Neural-network predictions (not calculations).

| compound | space group | theory | r²SCAN orientation-averaged coefficient of linear thermal expansion at 300 K [10⁻⁶/K] |
|---|---|---|---|
| AlFe3LaSn6Y3 | Ima2, #46 | ML-r2SCAN, quasi-harmonic to first order | 13.5 |